Estimated by a model fitted to DFT

- theta-Al2O3, interstitial sodium complexed with substitutional sulfur on the oxygen site: ML-HSE06 complex binding energy for (S_O-Na_i) (q = -1) formed from S_O (q = 0) + Na_i (q = -1) (energy released on pairing) 0.6 eV
- zinc-blende Si0.5Ge0.5, interstitial oxygen complexed with substitutional nitrogen on the germanium site, ordered alloy phase: surrogate HSE06 (remark: shallow levels aren't counted) (0/-) acceptor level above the valence band 0.68 eV
- monoclinic HfO2 in P21/c, Be on Hf's site next to In on Hf's site: ML-predicted HSE06 complex binding energy for neutral pair from neutral constituents (energy released on pairing) 1.25 eV
- wurtzite AlN in P6_3mc, #186, substitutional strontium on the aluminum site complexed with substitutional sulfur on the nitrogen site: estimated HSE06 (remark: shallow levels aren't counted) (+/0) donor level above the valence band 0.88 eV
- zinc-blende GaSb in F-43m, Ga on Sb's site next to La on Ga's site: estimated HSE06 (remark: shallow levels aren't counted) (-/2-) double acceptor level above the valence band 0.37 eV
- C in Fd-3m, Ba migration by the interstitial mechanism, diamond-cubic, charge +2: ML-HSE06 migration barrier 3.97 eV
- 3C-SiC, interstitial calcium (Ca_i) diffusion, 2+ charge state: surrogate r2SCAN migration barrier 2.28 eV
- monoclinic Ga2O3, oxygen-on-gallium antisite defect complexed with substitutional arsenic on the gallium site: estimated HSE06 complex binding energy for (As_Ga-O_Ga) (q = +3) formed from As_Ga (q = +2) + O_Ga (q = +1) (energy released on pairing) 0.05 eV